Learned estimates of DFT results.

Fe3Zr/amorphous ZrO2, with 2 O/nm² at the interface / ML-r²SCAN (remark: a learned potential made the glass) / work of separation with slabs frozen at the interface geometry 3.7 J/m²
C4H4BaO6 [P212121], (031) surface, from the bulk band edges / ML-r²SCAN / VBM depth below vacuum 6.5 eV
Zr2MnCu6S4O24 [#2] / ML-r²SCAN / estimated energy gap 0.7 eV
MgHg2S3 [#36], Sc_Mg center / ML-HSE06 (remark: further charges may be stable) / (0/+) CTL above the VBM 1.7 eV
SrCaMo2O8 [#24] / ML-r²SCAN / estimated energy gap 4.1 eV
Rb4AuBrCl2 [#139] / ML-r²SCAN+rVV10 / mh 1.7 m_e
TaWSe2S2 [#13], (1 0 0) surface plane / ML-r²SCAN / workfunction 5.5 eV
Mg in Cu at 850 K / ML-r²SCAN / grain-boundary segregation free energy ΔG_seg -0.4 eV
B6Ge5 [C2/m], B and Ge on each other's sites, charge: 0 / ML-r²SCAN / energy required to interchange two atoms on nearby lattice sites 1.2 eV
In2SnS4 [#227], Ir_S center / ML-HSE06 (remark: further charges may be stable) / (-/0) CTL above the VBM 0.5 eV
Pd3In [#59] / ML-r²SCAN / ħω_p 5.1 eV
Zr [#194], Cr at infinite dilution / ML-r²SCAN / ΔH_sol (elemental solute reference) 0.8 eV
NiSi on Ge(110) / ML-r²SCAN with HSE06 band edges (remark: this method failed a lab check) / n-type Schottky barrier 0.5 eV
CrNb9O7 [#123], (1 0 0) surface plane / ML-r²SCAN / surface energy σ 1.7 J/m²
PdZrO3 [#11] / ML-HSE06 / ion-clamped dielectric constant 5.5
non-crystalline Si0.81Al0.19O0.6N0.87 / ML-r²SCAN (remark: a learned potential made the glass) / εs 7.4